amorphous Al50Sb50 oxynitride with 24% N was studied in an ML model of a learned potential, where its density equals 4.4 g cm⁻³.
Within ML-HSE06, on the structure from r2SCAN, Ba3Mo2O9 (#166) is found to have an optical dielectric constant of 4.1.
the VP4–AlGaN2(10-10) interface was studied in ML-r²SCAN, where its γ_int equals 1.8 J m⁻².
The (2-1-13) surface of BaSr3Ge4As8 (R-3) was studied in ML-RPBE, where its energy of adsorption of CO (GGA-RPBE) equals -0.3 eV.